Estimated by a model fitted to DFT

Q: What does ML-predicted r2SCAN+rVV10 give for the Li(100)/Ir2Si(100) interface?
A: The work of separation is 3.3 J/m².

Task: estimate the ML-predicted r2SCAN+rVV10 result for the TbZn(100)/Fe(110) interface.
Answer: work of separation 3.6 J/m²

Task: estimate the ML-predicted r2SCAN+rVV10 result for the Ta2AlC(0001)/SrSe(100) interface (remark: this method failed a lab check: work of separation).
Answer: work of separation 1.2 J/m²

Task: estimate the ML-predicted r2SCAN+rVV10 result for the Pb(110)/tetragonal MoO2(001) interface.
Answer: work of separation 0.9 J/m²